Estimates for ideal, clean interfaces

At the ML-estimated r2SCAN+rVV10 level, Tl(0001) in contact with Ru-terminated RuSi(111) (remark: this method has passed no lab check, and failed one on pairs that react) shows a work of separation of 1.9 J/m².
According to ML-estimated r2SCAN+rVV10, Fm-3m HfC(100) on Pm-3m YbPd(111) has a work of separation of 2.4 J/m².
At the ML-estimated r2SCAN+rVV10 level, Ni(100) (Fm-3m) covered by CuAu3(110) (Pm-3m) shows a work of separation of 3.4 J/m².
According to ML-estimated r2SCAN+rVV10, P-6m2 MoC(11-20) on Pm-3m SmRh(100) has a work of separation of 4.2 J/m².
At the ML-estimated r2SCAN+rVV10 level, NaLuS2(10-14) (R-3m) covered by ZnS(110) (F-43m) shows a work of separation of 0.7 J/m².
According to ML-estimated r2SCAN+rVV10, PtTe2(0001) (P-3m1) covered by TaNi3(010) (Pmmn) has a work of separation of 2.3 J/m².
At the ML-estimated r2SCAN+rVV10 level, Fm-3m SnF3(100) on P4/nmm BaZrN2(001) shows a work of separation of 0.7 J/m².
At the ML-estimated r2SCAN+rVV10 level, P6/mmm SrAg5(0001) on P63/mmc Hf3Al3C5(0001) shows a work of separation of 2.5 J/m².